Machine-learning estimates, not calculations

{"formula": "Ti3AlC2 (0001)/RuTe2 (111) interface", "xc": "estimated r2SCAN+rVV10", "remark": "this method failed a lab check: work of separation", "W_sep [J/m^2]": 3.24}
{"formula": "Co2MnSi (211)/Ta2C (10-10) interface", "xc": "estimated r2SCAN+rVV10", "W_sep [J/m^2]": 4.66}
{"formula": "Re (10-11)/Ar (110) interface", "xc": "estimated r2SCAN+rVV10", "remark": "this method failed a lab check: work of separation", "W_sep [J/m^2]": 0.1}
{"formula": "lithiophosphate-type Li3PO4 (010)–TiN (001) interface", "xc": "estimated r2SCAN+rVV10", "remark": "this method failed a lab check: a work of adhesion's change between two substrates", "W_sep [J/m^2]": 0.69}
{"formula": "Zr5Si3 (10-10)/CsS (011) interface", "xc": "estimated r2SCAN+rVV10", "remark": "this method failed a lab check: work of separation", "W_sep [J/m^2]": 1.86}
{"formula": "Pna21 ZnGeN2(100) on P-3m1 La2O2S(01-11)", "xc": "estimated r2SCAN+rVV10", "W_sep [J/m^2]": 1.49}
{"formula": "Fm-3m ScS(100) on Cmcm ZrSi2(001)", "xc": "estimated r2SCAN+rVV10", "W_sep [J/m^2]": 1.73}
{"formula": "YPo (100)/BaH2 (011) interface", "xc": "estimated r2SCAN+rVV10", "remark": "this method failed a lab check: work of separation", "W_sep [J/m^2]": 0.8}